# Learned estimates of DFT results for materials that may not exist

1. In0.5Al0.5As0.8125Sb0.1875/In0.625Al0.375As0.4375P0.5625 heterostructure, pseudomorphic on GaAs(001): ML-HSE06 with spin–orbit coupling (remark: this method failed a lab check) electron barrier from the first layer into the second 0.11 eV
2. Ni2V2O7 (#14), neutral Ni monovacancy (v(Ni)), Ni-rich: ML-r²SCAN+U formation energy 5.39 eV
3. ZnVO3F (#64): ML-DFT (r2SCAN) (remark: without LO-TO splitting) highest zone-center phonon 979 cm⁻¹
4. Ca6Zn5Si (#65): ML-DFT (r2SCAN) plasma frequency 4.25 eV